Surrogate-model predictions for materials that may not exist (not first-principles results).

At the ML-r2SCAN with HSE06's shift level, amorphous GeScOx (Ge:Sc = 96:4) (remark: a learned potential made the glass; this method failed a lab check) shows an estimated Tauc gap of 4.85 eV.
At the ML-r2SCAN with HSE06's shift level, amorphous SiPMgOx (Si:P:Mg = 82:11:7) (remark: a learned potential made the glass; this method failed a lab check) shows an estimated Tauc gap of 7.48 eV.
At the ML-r2SCAN with HSE06's shift level, amorphous Pb65Si35 oxide (remark: a learned potential made the glass; this method failed a lab check) shows an estimated Tauc gap of 3.44 eV.
According to ML-r2SCAN with HSE06's shift, amorphous hafnium titanium zirconium oxide (Ti/(Hf+Ti+Zr) = 0.25, Zr/(Hf+Ti+Zr) = 0.11) (remark: a learned potential made the glass; this method failed a lab check) has an estimated Tauc gap of 4.33 eV.
According to ML-r2SCAN with HSE06's shift, amorphous Zr52Hf25Al23 oxide (remark: a learned potential made the glass; this method failed a lab check) has an estimated Tauc gap of 5.26 eV.
According to ML-r2SCAN with HSE06's shift, amorphous Si-Al-Ca-O-N (cation ratio Si:Al:Ca = 64:27:9, N/(N+O) = 0.4) (remark: a learned potential made the glass; this method failed a lab check) has an estimated Tauc gap of 5.31 eV.
According to ML-r2SCAN with HSE06's shift, amorphous W–Se (17 at.% W and 83 at.% Se) (remark: a learned potential made the glass; this method failed a lab check) has an estimated Tauc gap of 1.52 eV.
According to ML-r2SCAN with HSE06's shift, amorphous Nb64Ti36 oxide (remark: a learned potential made the glass; this method failed a lab check) has an estimated Tauc gap of 4.10 eV.
According to ML-r2SCAN with HSE06's shift, amorphous Si26Ge7Se32Te35 (remark: a learned potential made the glass; this method failed a lab check) has an estimated Tauc gap of 1.32 eV.
At the ML-r2SCAN with HSE06's shift level, amorphous tin zirconium germanium oxide (Zr/(Sn+Zr+Ge) = 0.31, Ge/(Sn+Zr+Ge) = 0.31) (remark: a learned potential made the glass; this method failed a lab check) shows an estimated Tauc gap of 3.76 eV.
At the ML-r2SCAN with HSE06's shift level, amorphous TaYTiOx (Ta:Y:Ti = 65:22:13) (remark: a learned potential made the glass; this method failed a lab check) shows an estimated Tauc gap of 4.52 eV.
At the ML-r2SCAN with HSE06's shift level, amorphous Al53Ti33Ge14 oxide (remark: a learned potential made the glass; this method failed a lab check) shows an estimated Tauc gap of 4.34 eV.